formula & space group & method & cohesive energy of the solid [eV per atom] \\
\hline
HoRh$_3$C & Pm-3m & ML-DFT (r2SCAN) & 6.27 \\
Zn$_6$RuPt$_5$ & P4/mmm & ML-DFT (r2SCAN) & 4.07 \\
Ti$_3$Hf$_3$Ir$_3$Ga$_2$Au & Imm2 & ML-DFT (r2SCAN) & 6.13 \\
La$_5$Hf$_8$Mo$_{12}$N$_{25}$ & Pmma & ML-r2SCAN+rVV10 & 6.77 \\
Ga5AgGeAs2Se13 & Amm2 & ML-r2SCAN+rVV10 & 3.34 \\
La$_5$Zn$_2$Zr$_3$ & I2$_1$3 & ML-DFT (r2SCAN) & 4.03 \\
Sc$_2$HfPt$_3$SnB$_2$ & Cmc2$_1$ & ML-r2SCAN+rVV10 & 6.53 \\
Sr2FeH4 & Pmmn & ML-DFT (r2SCAN) & 2.96 \\
Rh$_3$Ga$_4$ & Ia-3d & ML-DFT (r2SCAN) & 4.57 \\
Ti$_3$Nb$_8$Al & P3m1 & ML-DFT (r2SCAN) & 5.76 \\
ZrTaW$_2$ & P3m1 & ML-DFT (r2SCAN) & 7.43 \\
TiMnFe$_2$N$_4$ & P4$_2$nm & ML-DFT (r2SCAN) & 5.20 \\
YSc$_3$Zn$_4$ & P4/mmm & ML-DFT (r2SCAN) & 3.14 \\
Ni$_3$AgBi$_3$ & Imma & ML-r2SCAN+rVV10 & 3.58 \\
VCoNi4 & F-43m & ML-DFT (r2SCAN) & 4.77 \\
ScNb$_4$Mn & C2/m & ML-DFT (r2SCAN) & 5.43 \\
Cs$_2$Fr$_2$BeP$_2$ & R-3m & ML-r2SCAN+rVV10 & 2.54 \\
Zr$_2$Ag$_3$P$_4$ & P4/mmm & ML-r2SCAN+rVV10 & 4.54 \\
LuNiZnAs$_2$ & P3m1 & ML-DFT (r2SCAN) & 3.97 \\
NbPt$_3$Al & Cmmm & ML-DFT (r2SCAN) & 6.27 \\
Mg$_3$Cr$_3$Ni$_2$Bi$_4$As$_4$ & Pm & ML-DFT (r2SCAN) & 3.10 \\
ZnSbNbO$_6$ & P-31c & ML-DFT (r2SCAN) & 5.07 \\
Ba$_3$PbP$_2$O$_9$ & P-3m1 & ML-DFT (r2SCAN) & 5.52 \\
Li$_2$Mg$_3$Pb$_2$ & Ibam & ML-DFT (r2SCAN) & 2.19 \\